Neural-network predictions.

Nd₂Mg₄Zn₂Fe₁₅Rh₂ (P3m1, no. 156) was studied in ML-DFT (r2SCAN), where its rigidity modulus equals 46 GPa.
Within ML-r2SCAN+rVV10, Ge₂WO₇ (P-1, no. 2) is found to have a rigidity modulus of 58 GPa.